Within an ML model of a learned potential, a-Si0.7Al0.24La0.06O1.345N0.336 is found to have a density of 2.84 g/cm³.
a-(La2O3)0.45(SiO2)0.382(Y2O3)0.076(TiO2)0.092 was studied in an ML model of a learned potential, where its density equals 5.23 g/cm³.
a-Ge4Si25Te71 was studied in an ML model of a learned potential, where its density equals 4.51 g/cm³.
Within an ML model of a learned potential, a-Si0.8La0.12Y0.08O1.178N0.481 is found to have a density of 3.32 g/cm³.
Within an ML model of a learned potential, a-Ge13Si8Se79 is found to have a density of 3.75 g/cm³.
a-Si0.49Al0.28Sr0.23O0.956N0.45 was studied in an ML model of a learned potential, where its density equals 3.22 g/cm³.
Within an ML model of a learned potential, a-(SiO2)0.595(Al2O3)0.266(SrO)0.139 is found to have a density of 2.70 g/cm³.
a-(La2O3)0.378(Al2O3)0.244(SiO2)0.319(Ta2O5)0.059 was studied in an ML model of a learned potential, where its density equals 4.98 g/cm³.